Surrogate-model predictions

a Mg4Ta2O9(0001) [P-3c1]/BeF2(10-10) [P3121] junction was studied in ML-estimated r²SCAN+rVV10, where its work of interfacial separation equals 1.32 J/m2. Within ML-estimated r²SCAN+rVV10, a Rb2Te(111) [Fm-3m]/ScVO4(100) [I41/amd] junction is found to have a work of interfacial separation of 0.28 J/m2. Within ML-estimated r²SCAN+rVV10, a HfB2(10-11) [P6/mmm]/Cu2GeTe3(010) [Imm2] junction is found to have a work of interfacial separation of 1.67 J/m2. F-43m GaAs(110) on C2/c GdNbO4(010) was studied in ML-estimated r²SCAN+rVV10, where its work of interfacial separation equals 0.34 J/m2. P4/mbm V3B2(201) on Fm-3m Ni(110) was studied in ML-estimated r²SCAN+rVV10, where its work of interfacial separation equals 4.7 J/m2. a ZrMo2(100) [Fd-3m]/RuO2(101) [P42/mnm] junction was studied in ML-estimated r²SCAN+rVV10, where its work of interfacial separation equals 5.19 J/m2. Within ML-estimated r²SCAN+rVV10, a BN(0001) [P63/mmc]/Na3P(0001) [P63/mmc] junction is found to have a work of interfacial separation of 0.26 J/m2. Within ML-estimated r²SCAN+rVV10, I4/mmm Y2BiO2(001) on I41/amd Sn(101) is found to have a work of interfacial separation of 2.1 J/m2. Within ML-estimated r²SCAN+rVV10, a FeSe2(101) [Pnnm]/CdSnAs2(100) [I-42d] junction is found to have a work of interfacial separation of 0.81 J/m2. a SrCN2(01-12) [R-3m]/MgAl2C2(10-11) [P-3m1] junction was studied in ML-estimated r²SCAN+rVV10, where its work of interfacial separation equals 1.02 J/m2. a La(0001) [P63/mmc]/ZrNi3(10-10) [P63/mmc] junction was studied in ML-estimated r²SCAN+rVV10, where its work of interfacial separation equals 3.43 J/m2. Within ML-estimated r²SCAN+rVV10, a V5Si3(100) [I4/mcm]/Ba2ZnAs2(010) [Ibam] junction (remark: this method failed a lab check: work of separation) is found to have a work of interfacial separation of 1.71 J/m2. Within ML-estimated r²SCAN+rVV10, Fm-3m K2S(111) on P63mc BeO(10-10) is found to have a work of interfacial separation of 0.48 J/m2. Within ML-estimated r²SCAN+rVV10, a W(100) [Im-3m]/Mo2N(001) [I41/amd] junction is found to have a work of interfacial separation of 4.74 J/m2. Cu(001) on CrB-structured VB(111) was studied in ML-estimated r²SCAN+rVV10 (remark: this method has passed no lab check, and failed one on pairs that react), where its work of separation (WoS) equals 3.83 J/m2. Fm-3m Al(111) on P63mc CdSe(0001)A was studied in ML-estimated r²SCAN+rVV10 (remark: this method failed a lab check: work of separation), where its work of interfacial separation equals 0.78 J/m2. a CoSn2(100) [I4/mcm]/ScB2(0001) [P6/mmm] junction was studied in ML-estimated r²SCAN+rVV10, where its work of interfacial separation equals 2.47 J/m2. Within ML-estimated r²SCAN+rVV10, a Dy(10-11) [P63/mmc]/PtCoO2(01-12) [R-3m] junction is found to have a work of interfacial separation of 4.14 J/m2. a PtCoO2(0001) [R-3m]/HfSi(001) [Pnma] junction was studied in ML-estimated r²SCAN+rVV10, where its work of interfacial separation equals 5.4 J/m2. Ce(111) on zircon-structured HfSiO4(101) was studied in ML-estimated r²SCAN+rVV10 (remark: this method failed a lab check: a work of adhesion's change between two substrates), where its work of separation (WoS) equals 2.08 J/m2. Within ML-estimated r²SCAN+rVV10, Al(111) on CuAl2-structured Ni2B(112) (remark: this method has passed no lab check, and failed one on pairs that react) is found to have a work of separation (WoS) of 4.05 J/m2. a ScB2(10-11) [P6/mmm]/TiC(100) [Fm-3m] junction was studied in ML-estimated r²SCAN+rVV10, where its work of interfacial separation equals 2.89 J/m2. Cr(110) on Sr-terminated orthorhombic perovskite-structured SrZrO3(101) was studied in ML-estimated r²SCAN+rVV10 (remark: this method failed a lab check: a work of adhesion's change between two substrates), where its work of separation (WoS) equals 1.56 J/m2. Within ML-estimated r²SCAN+rVV10, a Nb4N5(100) [I4/m]/NbB(010) [Cmcm] junction is found to have a work of interfacial separation of 3.3 J/m2. Pbcn Mo2C(101) on Immm K2PtS2(011) was studied in ML-estimated r²SCAN+rVV10 (remark: this method failed a lab check: work of separation), where its work of interfacial separation equals 1.18 J/m2. a Bi4Se3(0001) [R-3m]/LaSe(100) [Fm-3m] junction was studied in ML-estimated r²SCAN+rVV10, where its work of interfacial separation equals 0.94 J/m2. Fm-3m Rh(110) on Fm-3m NaCl(100) was studied in ML-estimated r²SCAN+rVV10 (remark: this method failed a lab check: work of separation), where its work of interfacial separation equals 0.83 J/m2. a TiW(111) [Fd-3m] [bcc (111)]/CoGa(110) [Pm-3m] junction was studied in ML-estimated r²SCAN+rVV10, where its work of interfacial separation equals 3.78 J/m2. a PrOI(001) [P4/nmm]/Cu2CdSnS4(001) [I-42m] junction was studied in ML-estimated r²SCAN+rVV10, where its work of interfacial separation equals 0.3 J/m2. P6/mmm ZrB2(11-20) on R-3m Bi(0001) was studied in ML-estimated r²SCAN+rVV10, where its work of interfacial separation equals 1.31 J/m2. Cu(001) on V-ended V3Si(111) (A15 structure) was studied in ML-estimated r²SCAN+rVV10 (remark: this method has passed no lab check, and failed one on pairs that react), where its work of separation (WoS) equals 3.55 J/m2. Within ML-estimated r²SCAN+rVV10, Cmcm Y3Ge4(001) on P-3m1 Ta2C(10-10) is found to have a work of interfacial separation of 3.44 J/m2.